Machine-learning estimates, not calculations

estimated DFT-HSE06 predicts that a niobium substitutional on hafnium complexed with a tungsten substitutional on hafnium in monoclinic HfO2 has a binding energy (positive if they attract) (Nb_Hf(+1) + W_Hf(+1) → Nb_Hf–W_Hf(+2)) of -0.11 eV.